Estimates, from a fitted model

Table. ML-estimated volume per atom [Å³].
Cl4GaH7SeTe2 19.8
AuBi2HO5 (P-4b2, no. 117) 14.2
B2Ir2O13SiSr4 12.2
Cd2Ag0.28Pd0.72Au 17.8
Gd3NbO13W2 12.7
HoSe2 (P21/c, no. 14) 22
Na3P2H10CS11Cl2 17.6
K3Mn2H3O12 13.5
Si0.08Hg2Ge0.92O4 (Fddd, no. 70) 14.3
MnNV 10.3
Na2B12Cr8Br12O17 18.0
AsC6F6H6N4Na (P-1, no. 2) 11.7
Cs3Pb2Br9 38
B5EuMnO10 9.5
Cr5K6O23V2 (P21/c, no. 14) 16.2
YMn4Ni3O12 9.7
BC4Cl2Ga4N2Se4 21
CrSiTb 18.9
Br3NNd2 27
NdMoH3C5SeO8 13.1
Lu2Pd (I4/mcm, no. 140) 23
Sr4Se6N6O13 15.6
Ge3PbPdRu2Sr 19.5
Gd4Zr3O12 13.4